Surrogate-model predictions

[surrogate hybrid DFT (HSE06)] 4H-SiC, P_{C}-As_{C} associate: association energy for neutral pair from neutral constituents (> 0 is attractive) = -0.5 eV